Compound; Theory; Remark; Interface separation energy [J m⁻²]
I41md TaAs(001) on a P63/mmc Cr2AlC(10-10) substrate; ML-r²SCAN+rVV10; this method failed a lab check; 3.40